Surrogate-model predictions

| Crystal | Functional | W_sep [J/m²] |
|---|---|---|
| Pbca HfO2(010) on P41212 SiO2(001) | surrogate r2SCAN+rVV10 | 3.45 |